These calculated values have been blurred a little, so none is exact.

In the case of aluminum-site germanium adjacent to nitrogen-site sulfur (Ge$_{\mathrm{Al}}$–S$_{\mathrm{N}}$) in w-AlN, the binding energy E$_{b}$ for neutral pair from neutral constituents (positive = bound) from approximate HSE06 hybrid DFT is about 2.14 eV.
For the GaAs/Ge(110) heterointerface, the conduction band discontinuity ΔE$_{c}$ (positive if higher in GaAs) at the approximate r2SCAN meta-GGA level of theory is about 0.08 eV.
For the binding energy E$_{b}$ for neutral pair from neutral constituents (positive = bound) for boron-site carbon adjacent to a boron vacancy (C$_{\mathrm{B}}$–V$_{\mathrm{B}}$) in hexagonal BN (remark: v_B can rearrange into a lower defect), the approximate HSE06 hybrid DFT value is 4.25 eV.
Evaluating the valence band discontinuity ΔE$_{v}$ (positive if higher in the film) for the ZnSnAs$_{2}$(110)/RbPrSe$_{2}$(10$\bar{1}$1) heterojunction (remark: 4f levels left out) with approximate r2SCAN+rVV10 with HSE06 band edges gives about 1.00 eV.
Going by approximate r2SCAN with HSE06 band edges, the p-type barrier height for VSi$_{2}$ deposited on AlN(0001) (remark: this method failed its lab check) should be 2.97 eV.
The energy of segregation per defect obtained with approximate LDA (VASP) for the N-doped Co Σ3(111) grain boundary (tight substitutional site, 4-fold cell) is 2.0 eV.
Estimated barrier to long-range migration in three dimensions for Co migration by the interstitial mechanism in Cu2O (Pn-3m, cuprite, charge 0, unpaired electrons: 3) (remark: The search reached its limit of time before it had tried every likely hop, so a lower path is likelier than usual; Not every hop of the path was converged in the final supercell) (approximate r2SCAN meta-GGA): about 1.18 eV.
Note that the approximate r2SCAN meta-GGA upper limit on E$_{mig}$ for 3D diffusion for Al migration by the vacancy mechanism in GaN (P63mc, wurtzite, on Ga's site, paired with a vacancy of Ga, charge -3) is about 2.62 eV.
As for cadmium-site indium adjacent to hydrogen at an interstitial site (In$_{\mathrm{Cd}}$–H$_{\mathrm{i}}$) in zincblende CdTe (F$\bar{4}$3m), the binding energy E$_{b}$ for neutral pair from neutral constituents (positive = bound) with approximate HSE06 hybrid DFT comes out at 1.33 eV.
For a system consisting of interstitial tantalum diffusion in diamond-cubic Ge (2+ charge state, unpaired electrons: 3), the approximate r2SCAN meta-GGA barrier to long-range migration in three dimensions is about 1.23 eV.
Result for F on O's site next to F on O's site in α-quartz SiO2 (P3221), approximate HSE06 hybrid DFT level, (0/2−) CTL above the VBM: 7.37 eV.
Density functional theory with approximate r2SCAN meta-GGA puts the transfer energy from bulk Si to bulk Ge for Sn in place of Ge or Si at the interface of Ge on Si(111) (1.95×10¹⁴ per cm²) at about 0.06 eV.
As for Sb migration by the interstitial mechanism in SnO (P4/nmm, tetragonal, charge +1), the 2D migration barrier in the (0 0 1) plane with approximate r2SCAN meta-GGA comes out at about 0.1 eV.
Approximate HSE06 hybrid DFT predicts the metastable (2+/+) CTL below the CBM for hydrogen at an interstitial site adjacent to hydrogen at an interstitial site (H$_{\mathrm{i}}$–H$_{\mathrm{i}}$) in periclase (MgO) to be 1.62 eV.
With the approximate r2SCAN with HSE06 band edges functional, the p-type barrier height for ScGa$_{2}$ deposited on InAlAs$_{2}$(001) (remark: this method failed its lab check) works out to about 1.01 eV.
If you need the binding energy E$_{b}$ for neutral pair from neutral constituents (positive = bound) for Hf on Si's site next to interstitial K in alpha-quartz SiO2 (P3221) (remark: the host may rearrange around Hf_Si–K_i(0)), approximate HSE06 hybrid DFT gives 0.95 eV.
When the Si$_{0.5}$Ge$_{0.5}$/Si(110) heterointerface (remark: the alloy is an ordered stand-in) is treated with approximate HSE06 hybrid DFT, the conduction band discontinuity ΔE$_{c}$ (positive if higher in Si$_{0.5}$Ge$_{0.5}$) is about 0.01 eV.
Within the approximate HSE06 hybrid DFT approximation, the (2+/+) CTL below the CBM for gallium-site silicon adjacent to gallium-site silicon (Si$_{\mathrm{Ga}}$–Si$_{\mathrm{Ga}}$) in zincblende GaAs (remark: at or just beyond a band edge in HSE06) takes the value about 0.1 eV.
